Properties predicted by machine learning for materials that may not exist

Calculations on the MoSi2N4 monolayer/Ga(010) interface with ML-r2SCAN+rVV10 with HSE06 band edges (remark: this method failed a lab check) yield a φBn of 0.79 eV.

With ML-DFT-r2SCAN, we obtain for Tl in hcp Co at 800 K a ΔG_seg (bulk → GB) of -0.81 eV.

With ML-DFT-HSE06, we obtain for LiMnV(PO4)2I2 in P1 an estimated E_gap of 1.67 eV.

With ML-DFT-r2SCAN, we obtain for SiKTiOx glass (Si:K:Ti = 80:13:7) (remark: a learned potential made the glass) an ε(0) of 4.96.

Calculations on AcYRh2 in Pmmn with ML-DFT-PBEsol yield a bulk modulus B0 of 82 GPa.

With ML-DFT-HSE06, we obtain for an O_P center in AlGeP in P3m1 (remark: further charges may be stable) an acceptor ionization energy (0/−) of 0.55 eV.

Calculations on Ge-Zn-Al-Ba-O-N glass (cation ratio Ge:Zn:Al:Ba = 58:19:15:8, N/(N+O) = 0.5) with ML-DFT-r2SCAN (remark: a learned potential made the glass) yield an ε(0) of 11.4.

Calculations on K2Sc2Ta2Al2V2O17 in Pc with ML-DFT (LDA) yield a high-frequency dielectric constant of 3.74.

Calculations on GaF3 in C2/c with ML-r2SCAN+U yield an estimated E_gap of 5.99 eV.

Calculations on LaCoS in F-43m with ML-DFT-r2SCAN yield an ε∞ (r2SCAN) of 15.6.

With ML-r2SCAN+rVV10, we obtain for P63mc CdS(0001)B on Pca21 ZrO2(100) (remark: this method failed a lab check) a work of interfacial separation of 0.74 J/m².

With ML-r2SCAN+rVV10, we obtain for As–P–Te–S glass (9 at.% As, 32 at.% P, 44 at.% Te and 15 at.% S) (remark: a learned potential made the glass) a ΔEf of 0.10 eV/atom.

With ML-r2SCAN+rVV10, we obtain for LiSi3As3 in P63/m (temp. 300 K) a phonon thermal conductivity of the isotopically pure crystal of 3.8 W/m·K.

With ML-DFT-r2SCAN, we obtain for the (100) surface of BaMg2Si in P4/nmm a surface energy of 0.69 J/m².

Calculations on an Al_Zn center in Zn5Se4S in R3m with ML-DFT-HSE06 (remark: further charges may be stable) yield a charge-state transition level (+/0) referenced to the VBM of 2.45 eV.

Calculations on SiO2(001) [P41212] with an orthorhombic Cs2S3(010) overlayer with ML-r2SCAN+rVV10 with HSE06 band edges yield a valence band discontinuity ΔEv (positive if higher in Cs2S3) of 4.31 eV.

With ML-DFT-r2SCAN, we obtain for the (100) surface of AlO2 in Pa-3 an ionisation energy of 6.86 eV.

With ML-r2SCAN+U, we obtain for YCrFe3O7 in P1 an estimated E_gap of 1.04 eV.

With ML-DFT-r2SCAN, we obtain for ScCrO4(OH) in P21/c an estimated E_gap of 2.76 eV.

Calculations on YAc3Be4O10 in P1 with ML-DFT-r2SCAN yield a rigidity modulus of 76 GPa.

Calculations on BaAl2P2 in P21/m with ML-DFT-r2SCAN yield a bulk modulus B0 of 55 GPa.

With ML-r2SCAN+rVV10, we obtain for C5H5CoO4 in P21 an electron effective mass m* of 19.2 m0.

Calculations on rhombohedral CaPtF6(01-12) with a trigonal GeO2(10-10) overlayer, lattice match 3 with ML-r2SCAN+rVV10 with HSE06 band edges yield a valence band discontinuity ΔEv (positive if higher in GeO2) of -0.47 eV.

Calculations on Ca3Mg4AlIn9 in Pnma with ML-DFT-r2SCAN yield a bare plasma frequency ωpl of 3.88 eV.

Calculations on Cs2HfF5 in Pmmm with ML-r2SCAN+U yield an electron effective mass m* of 0.96 m0.

With ML-r2SCAN+rVV10 with HSE06 band edges, we obtain for orthorhombic La4O4Se3(100) with a rhombohedral Sb2Te2Se(0001) overlayer a valence band discontinuity ΔEv (positive if higher in Sb2Te2Se) of 0.36 eV.

With ML-HSE06+SOC, we obtain for a GaAs/GeSn (Sn content 9.375%) heterostructure, pseudomorphic on AlSb(001) (remark: this method failed a lab check) a valence band discontinuity ΔEv (positive if higher in GaAs) of -0.40 eV.

Calculations on bilayer OsRhTe4 with ML-r2SCAN+rVV10 (remark: this method failed a lab check) yield an interlayer separation energy of 0.720 J/m².

With ML-r2SCAN+rVV10, we obtain for Ba2SrPb2Sn4 in R3m a bare plasma frequency ωpl of 1.18 eV.

With ML-r2SCAN+rVV10, we obtain for the cubic TiN(100)/cubic ScPdSb(110) interface (remark: this method failed a lab check) a work of interfacial separation of 1.24 J/m².

With ML-HSEsol, we obtain for InZrTaN4 in Pnma an estimated E_gap of 2.04 eV.

Calculations on MnTiF3 in P-1 with ML-r2SCAN+U+rVV10 yield a bulk modulus B0 of 55 GPa.